{"compound": "SnHfBiO₆(100) surface", "space_group": "P4₂nm", "method": "ML-r2SCAN", "work function [eV]": 6.3}
{"compound": "Zr3W2N3", "space_group": "P4/nmm", "system": "(102) surface", "method": "ML-r2SCAN", "work function [eV]": 3.4}
{"compound": "AuHfSb(110) surface", "space_group": "P4/nmm", "method": "ML-r2SCAN", "work function [eV]": 4.4}
{"compound": "germanium ditelluride(001) surface", "space_group": "P4/nmm", "method": "ML-r²SCAN+rVV10", "work function [eV]": 4.9}